Machine-learning estimates for materials that may not exist

We ran ML-r²SCAN+U on BaMg30MnO32 in P4/mmm and found that its effective mass (holes) is 23.2 m₀.
We ran ML-r²SCAN+rVV10 on Sr18Hf6Cu3Bi8 in P21/c and found that its bulk elastic modulus is 31.8 GPa.